Surrogate-model predictions for materials that may not exist.

compound	space group	system	theory	defect formation energy [eV]
Sr24As28Se27	Pm	neutral Sr monovacancy, Sr-rich growth conditions	ML-r2SCAN+rVV10	5.50
Y10Te7IrRh2Se7	R3m	neutral Se monovacancy, Se-rich growth conditions	ML-DFT (r2SCAN)	3.90
SrLa6Ir	C2/c	neutral Ir monovacancy, Ir-rich growth conditions	ML-DFT (r2SCAN)	2.73
Cs2Ba8O8(O2)	P1	neutral O monovacancy, O-rich growth conditions	ML-r2SCAN+rVV10	0.62
AgC2N2H4S	P-1	neutral H monovacancy, H-rich growth conditions	ML-DFT (r2SCAN)	1.77
Co5Rh3Ge2	R-3m	neutral Co monovacancy, Co-rich growth conditions	ML-DFT (r2SCAN)	0.56
Te3AgAu2	Cmmm	neutral Ag monovacancy, Ag-rich growth conditions	ML-DFT (r2SCAN)	0.57
La3Cu4Ge2	P-62m	neutral Cu monovacancy, Cu-rich growth conditions	ML-DFT (r2SCAN)	0.37
SrSnGe	P6_3/mmc	neutral Ge monovacancy, Ge-rich growth conditions	ML-DFT (r2SCAN)	1.02
Ti3SnSb2	P6_3/mmc	neutral Sb monovacancy, Sb-rich growth conditions	ML-DFT (r2SCAN)	3.07
SrV2O4	I4_1/a	neutral O monovacancy, O-rich growth conditions	ML-r2SCAN+U	5.88
RhCu5Al6	Cmmm	neutral Cu monovacancy, Cu-rich growth conditions	ML-DFT (r2SCAN)	0.10